Predictions of a model fitted to DFT for known or invented materials.

Crystal & Space group & Functional & Elastic stiffness constant C11 [GPa] \\
\hline
V2CeSi2As3O14 & P-1 & ML-r2SCAN+U & 159 \\
HfTiAlZn4Ge3 & P-4m2 & ML-r²SCAN & 184 \\